monoclinic KMnTiCl6 [C2/c]; ML-DFT-HSE06; estimated band gap: 2.69 eV
NbO(PO4) [P4/n]; ML-GW (G0W0@r2SCAN); estimated band gap: 5.64 eV
monoclinic Ba2Li9AgF18 [P21]; ML-DFT-HSE06; estimated band gap: 2.37 eV
KCu3O(SO4)2F [Pnma]; ML-DFT-HSE06; estimated band gap: 3.77 eV
Sr16V7SeO32 [C2/m]; ML-HSEsol; estimated band gap: 1.71 eV
NiZrF6 [P-6]; ML-DFT-HSE06; estimated band gap: 6.24 eV
Ba2As3 [Pnna]; ML-DFT-HSE06; estimated band gap: 0.00 eV
hexagonal AgMnBr3 [P63/mmc]; ML-DFT-HSE06; estimated band gap: 3.58 eV
orthorhombic NiSn2TeO8 [Cmmm]; ML-DFT-HSE06; estimated band gap: 2.30 eV
CsBaTaS4 [P21/m]; ML-DFT-HSE06; estimated band gap: 3.59 eV
cubic Cd12Zn3GeSe16 [I-43m]; ML-GW (G0W0@r2SCAN); estimated band gap: 1.29 eV
triclinic Pr2YTm4P3S6 [P-1]; ML-GW (G0W0@r2SCAN) (remark: 4f levels left out); estimated band gap: 1.31 eV
CaZr3CN3 [Pm-3m]; ML-DFT-HSE06; estimated band gap: 0.00 eV
rhombohedral KAlSi3CS6 [R3m]; ML-DFT-HSE06; estimated band gap: 2.73 eV
Ca3La3MgAg3TeO9 [Pnma]; ML-DFT-HSE06; estimated band gap: 2.24 eV
monoclinic CsTaTeO6 [P2/c]; ML-DFT-HSE06; estimated band gap: 4.13 eV
Al8Ga2Sn [C2/m]; ML-DFT-HSE06; estimated band gap: 0.00 eV
triclinic Be3In8SnSi2B2As16 [P1]; ML-G0W0 with spin-orbit coupling; estimated band gap: 1.10 eV
tetragonal Al2Zn2Cr4NiO [P4/mbm]; ML-DFT-HSE06; estimated band gap: 0.00 eV
Cs4GaAlBi4 [P21/m]; an ML model of an optimally tuned hybrid with spin-orbit coupling; estimated band gap: 1.38 eV
monoclinic Al9In6As5P10 [P2]; ML-DFT-HSE06; estimated band gap: 2.12 eV
hexagonal ordered Ba1.5Ca1.5SbN [P63mc]; ML-DFT-HSE06; estimated band gap: 1.37 eV
SrCaAuSb [F-43m]; ML-DFT-HSE06; estimated band gap: 0.59 eV
triclinic PbCePd2Br8 [P-1]; ML-DFT-HSE06; estimated band gap: 1.01 eV